Surrogate-model predictions

ML-estimated HSE06 predicts that Fe on Zn's site next to interstitial Cu in ZnTe in F-43m (remark: shallow levels aren't counted) has a +1/-1 charge-state transition energy above the VBM of 1.94 eV.